Output of a DFT surrogate for real and hypothetical materials.

Sn3ZrO8 (P2/c) / ML-r2SCAN, quasi-harmonic to first order / r2SCAN-calculated average linear thermal expansivity at T = 300 K: 3.4 ppm/K
Zr2OP (P63/mmc) / ML-DFT (r2SCAN) / bulk elastic modulus: 171 GPa
(100)-oriented AuPt2Sr2 surface (Immm) / ML-DFT (r2SCAN) / surface energy per unit area: 0.88 J/m²
Pt4Er8CaBa3O20 (C2/c) / ML-DFT (r2SCAN) / CBM effective mass: 1.80 m_e
MoAg3O3F3 (R3) / ML-DFT (r2SCAN) / ε_inf: 4.37
Sn2In2CaSrBa (F-43m) / ML-DFT (r2SCAN) / elastic shear modulus: 20.3 GPa
HfSc2Ge2 (P63/mcm) / ML-DFT (r2SCAN) / bulk elastic modulus: 106 GPa
PdV2O6 (P-31m) / ML-r2SCAN and HSE06 / static dielectric constant ε0: 50.0
V4Ta6Ca15O40 (P21/c), temperature: 300 / ML-DFT (r2SCAN) / isotopically pure average lattice thermal conductivity at 300 K (r2SCAN, BTE): 1.96 W m⁻¹ K⁻¹
Ga (010) on WO3 (001) / ML-r2SCAN+rVV10 (remark: this method failed a lab check) / work of separation (WoS): 0.84 J/m²
AlNbO4 (110)/NaCl (100) / ML-r2SCAN+rVV10 (remark: this method failed a lab check) / work of interfacial separation: 0.48 J/m²
GaAsO3 (R-3) / ML-DFT (r2SCAN) / elastic shear modulus: 25.7 GPa
Ag5CaSi2 (Pnma) / ML-DFT (r2SCAN) / formation energy per atom: -0.10 eV per atom
crystalline W3ZrN4 electrode on a-SiO2 / ML-DFT (r2SCAN) (remark: a learned potential made the glass) / unrelaxed work of separation: 0.74 J/m²
Fm-3m NiO(100) on Cc Cu2GeSe3(010) / ML-r2SCAN+rVV10 with HSE06 band edges / valence-band offset (NiO minus Cu2GeSe3): -1.23 eV
Ag2PdSr8 (Fd-3m) / ML-DFT (r2SCAN) / estimated VBM–CBM gap: 0.00 eV